ordered Sn2Ge0.5Si0.5Se1.5S2.5 [R-3, no. 148] by ML-r²SCAN+rVV10 -> valence-band hole effective mass 1.4 m_0
ordered Cd0.125Zn1.875TaN3 [P1, no. 1] by ML-r2SCAN meta-GGA -> valence-band hole effective mass 2.8 m_0